However they are worded, all statements below give machine-learned estimates of the named method's results, not calculations or measurements. Some random noise has been added.

Estimated pairing energy (energy released on pairing) for neutral pair from neutral constituents for a Cr interstitial adjacent to substitutional N in diamond cubic Si (ML-HSE06): 1.8 eV.
Modelling a complex of Ta at an interstitial site and Nb replacing Ge in zinc blende Si0.5Ge0.5 (ordered alloy phase) with ML-HSE06, one finds that the binding energy (positive if they attract) (between neutral defects) is 1.8 eV.
For the Rh2Sb/Si (110) interface with palladium at an interstitial site (remark: an idealized interface), ML-r2SCAN gives the segregation energy (final minus initial energy as the dopant leaves the semiconductor interior for the best interface site) as -1.6 eV.
Within ML-r2SCAN, the relaxed interfacial work of separation for an interface holding nitrogen at an areal density of 2.1 nm^-2 between Ni (111) and Pt-ended PtCoO2 (0001) (remark: not checked against measurements) comes to about 4.26 J/m2.
Going by ML-r2SCAN, the interfacial segregation energy (energy at the preferred interface site, taking the semiconductor interior as zero) for arsenic substituting for Si sitting between the Ni3Sn4 film and the Si (111) surface (remark: an idealized interface) should be about -0.72 eV.
The short answer is that the ML-HSE06 E_b for neutral defects (positive = bound) for F on Ge's site next to interstitial Ru in zinc-blende SiGe (F-43m, an ordered alloy) is 2.8 eV.
If ML-r2SCAN is used for the Sc_i defect at the junction of Pt2Si and Si (111) (remark: an idealized interface), the resulting segregation energy per dopant atom is about -2.46 eV.
Question: For the Rh2Sn/Si (111) heterointerface hosting an extra aluminum atom between lattice sites (remark: an idealized interface), what is the solute segregation energy (energy with the dopant at its preferred interface site less that with it in the semiconductor) in ML-r2SCAN? Answer: about -2.7 eV.
With exchange and correlation described by ML-HSE06, the binding energy Eb (neutral defects, energy released on pairing) for Cl on As's site next to interstitial B in CuAu-I ordered InGaAs2 (P-4m2, an ordered alloy) is 1.0 eV.
For Ti (0001) bonded to Bi2O3 (-101) with an amount of titanium equivalent to 0.93 ML in between (remark: this method failed a lab check: a work of adhesion's change between two substrates), the work of adhesion (energy per area to part the interface into relaxed surfaces, leaving the impurity where the energy is lower) at the ML-r²SCAN+rVV10 level of theory is 3.31 J/m2.
